Surrogate-model predictions

Cu in an interstitial position complexed with vanadium in an interstitial position in monoclinic HfO2 was studied in estimated HSE06, where its binding energy (positive if they attract) (Cu_i(+1) + vanadium_i(+1) → Cu_i–vanadium_i(+2)) equals 0.23 eV.